Predictions of a model fitted to DFT for materials that may not exist.

crystal	space group	case	method	remark	result
Zn$_{45}$Ba$_5$O$_{50}$ glass	-	-	ML-r2SCAN+rVV10	a learned potential made the glass	density 5.55 g/cm^3
H$_4$C$_{11}$N$_4$	C2/c, no. 15	temperature: 300	ML-r²SCAN	-	isotopically pure average lattice thermal conductivity at 300 K (r2SCAN, BTE) 4.2 W m-1 K-1
CsHoS$_2$	Cm, no. 8	-	ML-r2SCAN+rVV10, without spin-orbit coupling, averaged at 300 K, over all directions	-	mean hole effective mass m$_h$* 1.03 mₑ
K4MgP2	I212121	-	ML-r2SCAN+rVV10	-	shear modulus G 10.8 GPa
La$_3$TePb$_3$S$_3$	P$\bar{4}$m2, no. 115	(111) slab	ML-r²SCAN	-	E$_{vac}$ − E$_F$ 3.28 eV
Hf$_5$Sn$_3$–CdS (000$\bar{1}$) interface	-	-	ML-r2SCAN with HSE06 band edges	this method failed a lab check	Schottky barrier height for electrons 0.27 eV
TlCo$_2$As$_2$O$_{10}$H$_3$	C2/m, no. 12	-	ML-HSE	-	electronic dielectric constant 3.49
Ga$_{0.9375}$Al$_{0.0625}$As–In$_{0.0625}$Al$_{0.875}$Ga$_{0.0625}$P heterointerface, (001) orientation, at the in-plane lattice constant of InP	-	-	ML-HSE06 + SOC	this method failed a lab check	conduction band step from Al$_{0.0625}$Ga$_{0.9375}$As to In$_{0.0625}$Al$_{0.875}$Ga$_{0.0625}$P 0.06 eV
gallium-tellurium-selenium glass (27 at.% Ga, 40 at.% Te and 33 at.% Se)	-	-	an ML model of a learned potential	-	density 5.01 g/cm^3
Hf$_{21.3}$Ga$_7$Ti$_{3.8}$Al$_{2.8}$O$_{65}$ glass	-	-	ML-r2SCAN+rVV10	a learned potential made the glass	Young's modulus 140 GPa
AgSr$_3$RuO$_6$	Cm, no. 8	-	ML-r²SCAN	-	E$_{form}$ -2.14 eV/atom
Ba$_3$La$_4$Sn$_6$Ge$_3$Rh	I4mm, no. 107	-	ML-r²SCAN	-	bulk modulus B 48.7 GPa
Sn$_{13.9}$Ga$_{12.4}$Zr$_{6.9}$Zn$_{3.3}$O$_{63.5}$ glass	-	-	ML-r²SCAN	a learned potential made the glass	static dielectric constant 15.0
Ti2MnCr	Fm-3m	(100) surface	ML-r²SCAN	-	E$_{vac}$ − E$_F$ 3.55 eV
AlAs (110) with a ZnSnP$_2$ (110) overlayer	-	-	ML-r2SCAN+rVV10	this method failed a lab check	work of interfacial separation 1.98 J/m2
Nb$_2$Si	Pnma, no. 62	(210) slab	ML-r²SCAN	-	specific surface energy 2.41 J/m2
β-AlIn0.25Ga0.75O3/β-Al1.5In0.5O3 on β-Al0.5In0.25Ga1.25O3(−201)	-	-	an ML model of a dielectric-dependent hybrid + SOC	this method failed a lab check	valence band step from β-Al$_{1.5}$In$_{0.5}$O$_3$ to β-AlIn$_{0.25}$Ga$_{0.75}$O$_3$ 0.01 eV
body-centered cubic Mo	-	dilute Zr impurity	ML-r²SCAN	-	solution energy E$_{sol}$ (elemental solute reference) -0.18 eV
K$_4$(OCN)Br$_3$	Pnma, no. 62	-	ML-r²SCAN	-	conduction-band effective mass 0.56 mₑ
silicon-antimony-sulfur glass (46 at.% Si, 23 at.% Sb and 31 at.% S)	-	-	an ML model of a learned potential	-	density 3.33 g/cm^3
PbSn$_{0.25}$Hf$_{0.75}$O$_3$–LaLu$_{0.5}$Sc$_{0.5}$O$_3$ heterointerface, (001) orientation, at the in-plane lattice constant of PbSnO$_3$	-	-	an ML model of a dielectric-dependent hybrid + SOC	this method failed a lab check	conduction band step from PbHf$_{0.75}$Sn$_{0.25}$O$_3$ to LaSc$_{0.5}$Lu$_{0.5}$O$_3$ 2.52 eV
In$_{0.75}$Ga$_{0.25}$As$_{0.25}$P$_{0.75}$–Hg$_{0.25}$Mg$_{0.75}$S$_{0.75}$Te$_{0.25}$ heterointerface, (001) orientation, at the in-plane lattice constant of GaSb	-	-	ML-HSE06 + SOC	this method failed a lab check	conduction band step from In$_{0.75}$Ga$_{0.25}$As$_{0.25}$P$_{0.75}$ to Hg$_{0.25}$Mg$_{0.75}$S$_{0.75}$Te$_{0.25}$ 0.40 eV
Sr$_2$Ti$_6$Si$_3$NiGe$_5$	C2, no. 5	-	ML-GGA-PBEsol	-	bulk modulus B 99 GPa
Ru$_2$Pt	R$\bar{3}$m, no. 166	(11$\bar{2}$0) slab	ML-r²SCAN	-	energy of hydrogen adsorption with the regularized-restored SCAN (r²SCAN) functional -0.73 eV